Surrogate-model predictions for known or invented materials

Y$_5$Au$_2$Ge [I4/mcm]; ML-r2SCAN meta-GGA; estimated E$_{gap}$: 0.00 eV
amorphous Al89La5Bi6 oxide; ML-r2SCAN meta-GGA (remark: a learned potential made the glass); static dielectric constant ε$_0$: 10.4
M'-type GdTaO$_4$(001)/cubic ZnS(100) stack; ML-r²SCAN+rVV10 (remark: this method failed a lab check); ideal work of separation (W$_{sep}$): 0.99 J m-2
SiO$_2$(101) (α-cristobalite type) covered by Ti(0001); ML-r²SCAN+rVV10 with HSE06 band edges; Schottky barrier Φ$_n$: 2.98 eV
Cs$_5$K$_8$Hg$_{15}$Cl$_{43}$ [Pca2$_1$]; ML-r²SCAN+rVV10 (remark: without LO-TO splitting); ω$_{max}$(Γ): 335 cm⁻¹
Li$_2$AgSn$_2$ [I4$_1$/amd]; ML-PBEsol with spin–orbit coupling; electrical resistivity at 300 K: 16.4 micro-ohm cm
Ca2YAgS4 [P2/m], neutral Ag vacancy, Ag-rich; ML-r²SCAN+rVV10; E$_f$: 0.59 eV
LaGaO3 [R-3c], Mg on Ga's site; ML-r²SCAN with HSE06 band edges (remark: further charges may be stable); (0/-1) thermodynamic transition level above the valence band edge: 0.61 eV
ordered Ga$_{0.25}$Al$_{0.75}$Sb [P$\bar{4}$3m], 300 K; ML-r²SCAN+rVV10; lattice contribution to thermal conductivity in the isotopically pure limit: 42 W/mK
junction between Mg$_x$Zn$_{1-x}$O (x = 0.125) and In$_x$Ga$_{1-x}$N (x = 0.625) (substrate: GaN(0001)); ML-HSE06 with spin–orbit coupling (remark: this method failed a lab check); conduction band offset (In$_{0.625}$Ga$_{0.375}$N relative to Mg$_{0.125}$Zn$_{0.875}$O): -0.98 eV
TaI$_2$Cl$_2$ [Immm], sulfur replacing chlorine; ML-r²SCAN+rVV10 with HSE06 band edges (remark: further charges may be stable); (0/-1) thermodynamic transition level above the valence band edge: 1.15 eV
YF3 [P-3c1], Rh on Y's site; ML-r²SCAN with HSE06 band edges (remark: further charges may be stable); (+1/0) thermodynamic transition level above the valence band edge: 2.42 eV
EuAl$_2$Sn$_2$ [P$\bar{3}$m1]; ML-r2SCAN meta-GGA; bulk modulus B: 50.3 GPa
Ba$_8$Sr$_7$CuSn$_{16}$O$_{48}$ [I4mm], (110) facet; ML-r2SCAN meta-GGA; surface energy: 1.32 J m-2
Mg2Al2Cu2SiSeS7 [P-1], (-111) surface; ML-r²SCAN+rVV10; valence band maximum below the vacuum level: 5.37 eV
HNa(NO$_3$)$_2$ [C2/m]; ML-r²SCANh; electronic part of the relative permittivity (ε$_{el}$): 2.15
TiC(100)–ML WSi$_2$N$_4$ interface; ML-r²SCAN+rVV10; unrelaxed work of separation W$_{sep}$: 0.40 J m-2
Rb$_2$CoI$_3$Br [P$\bar{1}$]; ML-r²SCAN+U (remark: without LO-TO splitting); ω$_{max}$(Γ): 212 cm⁻¹
Y$_7$NbV$_8$O$_{32}$ [I$\bar{4}$], (102) facet, from the bulk band edges; ML-HSE06 hybrid DFT; valence band maximum below the vacuum level: 5.75 eV
tuite (tricalcium phosphate), silver interstitial, growth conditions most conducive to defect formation; ML-r²SCAN with HSE06 band edges (remark: further charges may be stable); defect formation energy with E$_F$ halfway between the VBM and CBM: 4.48 eV
hexagonal MoP(10$\bar{1}$0) on trigonal GeO$_2$(10$\bar{1}$1), lattice match 4; ML-r²SCAN+rVV10 with HSE06 band edges (remark: this method failed a lab check); Schottky barrier Φ$_n$: 1.21 eV
film of largely disordered AuTi on amorphous HfO$_2$; ML-r2SCAN meta-GGA (remark: a learned potential made the glass; this method failed a lab check); effective work function: 3.82 eV
amorphous Si64Al36 oxynitride with 23% N; ML-r²SCAN with HSE06's shift (remark: a learned potential made the glass; this method failed a lab check); estimated E$_{Tauc}$: 5.70 eV
Bi$_3$Al$_5$S$_{12}$ [C2/m], Bi/Al site exchange, charge: 0; ML-r2SCAN meta-GGA; formation energy of a close antisite pair: 1.40 eV
La$_6$O$_5$N [C2/m], (001) facet; ML-RPBE; energy of adsorption of CH$_3$ (GGA-RPBE): 0.30 eV
Pt$_6$ZnAl$_5$ [Cmmm], (010) facet; an ML model of the study of adsorption in HSE06+D4 (starting from r²SCAN's structures); CO adsorption energy (HSE06+D4): -0.85 eV
ordered Cs$_2$SiTe$_2$Se$_{0.5}$S$_{0.5}$ [C2/c]; ML-r²SCAN+rVV10 (remark: without LO-TO splitting); ω$_{max}$(Γ): 507 cm⁻¹
Be$_2$TiF$_8$ [I4$_1$/acd]; ML-r2SCAN meta-GGA; bulk modulus B: 38.6 GPa
cubic spinel zinc silicate, fluorine replacing oxygen; ML-HSE06 hybrid DFT (remark: further charges may be stable); (+1/0) thermodynamic transition level above the valence band edge: 4.76 eV
Ba$_2$PtO$_4$ [Pbam]; ML-r²SCANh; electronic part of the relative permittivity (ε$_{el}$): 4.72
Na$_5$(PO$_4$)Cr [P4/nmm]; ML-HSE06 hybrid DFT; estimated E$_{gap}$: 1.86 eV
Y$_5$Al$_8$Te$_{11}$ [Fm$\bar{3}$m]; ML-r²SCAN+rVV10, quasi-harmonic to first order; direction-averaged linear expansion coefficient α$_L$(300 K) computed with the r2SCAN functional: 14.2 10⁻⁶/K